Neural-network predictions for possibly hypothetical materials (not simulated directly):

trigonal LiInS₂ [P3m1], C-on-S substitution, at the chemical potential limit most favorable to the defect by ML-r2SCAN+rVV10 with HSE06 band edges (remark: further charges may be stable) -> formation energy ΔEf with the Fermi level at the center of the bandgap 4.14 eV
CsMnFeF6 [P321] by ML-r2SCAN+U -> modulus of elasticity in shear 16.7 GPa
tetragonal Ba₁₂Al₁₄O₃₃ [I4̄], interstitial Al diffusion, ion charge: 2, path: the easiest by ML-r2SCAN on a learned potential's paths -> activation energy for migration 1.90 eV
tetragonal Be₂Si₄C₅ [P4₂/nmc] by ML-DFT-r2SCAN -> ΔHf -0.18 eV per atom
orthorhombic InLu₂AgS₄ [Cmcm] by ML-DFT-r2SCAN -> valence-band hole effective mass 0.61 mₑ
tetragonal Zr₄NiPt [I422], neutral Zr-site vacancy, Zr-rich chemical potentials by ML-DFT-r2SCAN -> E_f 2.48 eV
a-Se₈₀Ge₁₂Ga₈ by an ML model of a learned potential -> mass density ρm 4.14 g cm⁻³
Sr3Al2P4 [C2/c], Se on P's site by ML-DFT-HSE06 (remark: further charges may be stable) -> (+1/0) thermodynamic transition level above the valence band edge 1.96 eV
monoclinic ScTaO₄ [C2/m] by ML-DFT-r2SCAN -> predicted VBM–CBM gap 4.42 eV
amorphous Ta60B40 oxide by ML-r2SCAN+rVV10 (remark: a learned potential made the glass) -> material density 5.78 g cm⁻³
hexagonal Ba₂YNi₉ [P6/mmm], (101̄1) face by ML-DFT-r2SCAN -> WF 2.80 eV
orthorhombic Gd₄Y₂₁B₇O₄₈ [I2₁2₁2₁] by ML-DFT-HSE06 -> predicted VBM–CBM gap 5.49 eV